These calculated values have been blurred a little, so none is exact

Calculations on the (C_{O}–Cl_{O}) defect complex in alpha-aluminium oxide with approximate HSE06 (remark: C_O–Cl_O(+5) may not be converged; C_O–Cl_O(+4) may not be converged; the host may rearrange around C_O–Cl_O(+4); the host may rearrange around C_O–Cl_O(+5)) yield a transition level ε(+5/+4) measured from the VBM of 1 eV.